VMo2Te4 (C2/m)
functional: ML-r²SCAN+rVV10
log moment slope with log volume: 0.6

PtCuGe2S6 (C2)
functional: ML-r²SCAN+rVV10
log moment slope with log volume: 0.5

VZnCa14O16 (Pmmm)
functional: ML-r²SCAN+U
log moment slope with log volume: 0.1

Al11FeCu (C2/m)
functional: ML-DFT-r2SCAN
log moment slope with log volume: 4.7

NiCrTiAs3O12 (R3c)
functional: ML-r²SCAN+U
log moment slope with log volume: 0.1

NaSr2OsO6 (Fm-3m)
functional: ML-DFT-r2SCAN
log moment slope with log volume: 0.2

WMoVNbS8 (P-1)
functional: ML-r²SCAN+rVV10
log moment slope with log volume: 0.9

CoScCl6 (C2)
functional: ML-r²SCAN+U
log moment slope with log volume: 0.0

CoAg2F5 (Pbam)
functional: ML-r²SCAN+U+rVV10
log moment slope with log volume: 0.0

MnPTe4 (P2/m)
functional: ML-r²SCAN+rVV10
log moment slope with log volume: 0.6

Fe3Ag (Pm-3m)
functional: ML-DFT-r2SCAN
log moment slope with log volume: 0.4

FeLiCs2F6 (Fm-3m)
functional: ML-r²SCAN+U
log moment slope with log volume: 0.0

La6Mn3CuSn3Se17 (Cm)
functional: ML-r²SCAN+rVV10
log moment slope with log volume: 0.1

Ru2In2O7 (Fd-3m)
functional: ML-DFT-r2SCAN
log moment slope with log volume: 0.4

Mn2Zr3Mg6Si7 (C2/m)
functional: ML-DFT-r2SCAN
log moment slope with log volume: 1.1

Ag6MnSr2 (Fm-3m)
functional: ML-DFT-r2SCAN
log moment slope with log volume: 0.1

CuFeBP2O9 (P-1)
functional: ML-r²SCAN+U
log moment slope with log volume: 0.0

MnAs2Se4 (C2/m)
functional: ML-r²SCAN+rVV10
log moment slope with log volume: 0.1

Ir5Rh (P4/mmm)
functional: ML-DFT-r2SCAN
log moment slope with log volume: 7.9

La4CuSn3 (Pmm2)
functional: ML-DFT-r2SCAN
log moment slope with log volume: -0.2

VMnCoAl (Pmmm)
functional: ML-DFT-r2SCAN
log moment slope with log volume: 4.6

Al2RuS6 (C2/c)
functional: ML-DFT-r2SCAN
log moment slope with log volume: 0.9

Mo2Ca3O7 (Cmc21)
functional: ML-r²SCAN+U
log moment slope with log volume: 0.3

PtCo2Pd3 (P4/mmm)
functional: ML-DFT-r2SCAN
log moment slope with log volume: 0.3

Pt2Pd2Ni (R-3m)
functional: ML-DFT-r2SCAN
log moment slope with log volume: 0.6

Pr4Be2Co3Sb12Pd (P2/m)
functional: ML-DFT-r2SCAN
remark: 4f moments left out
log moment slope with log volume: 4.0

Mo2BaIr2MnAl2 (P-4m2)
functional: ML-DFT-r2SCAN
log moment slope with log volume: 1.0

NiAuF5 (P-1)
functional: ML-DFT-r2SCAN
log moment slope with log volume: 0.0

Hf4Co2C (Fd-3m)
functional: ML-DFT-r2SCAN
log moment slope with log volume: 3.1

Os3IrSn8Co4Y4 (R-3)
functional: ML-DFT-r2SCAN
log moment slope with log volume: 3.0

HfVCa (P21/m)
functional: ML-DFT-r2SCAN
log moment slope with log volume: 1.5

CdIr2O6 (C2/m)
functional: ML-r²SCAN+U
log moment slope with log volume: 0.8